Estimates, from a fitted model

# ML-estimated incompressibility [GPa]; ML-estimated fusion temperature [kelvins]; ML-estimated linear coefficient of thermal expansion [10⁻⁶/K]; ML-estimated highest Γ-point phonon frequency [cm⁻¹]; ML-estimated thermal conductivity λ [W/(cm K)]
Rb0.18Cs1.82Mo is 7.3 564 37 215 0.018
Fe5H3S2O14 is 77 1060 9 2545 0.042
Hf0.05Ti0.95C0.91 is 240 3227 8 638 0.35
CeMnO3 is 140 2020 12 601 0.034
P2CuSb18Se4 is 43 725 15 270 0.009
PTm is 100 2935 10 238 0.10
LiSi4B18C is 150 1965 5.0 1151 0.21
K2Cu3S4 [#72] is 38 948 27 375 0.031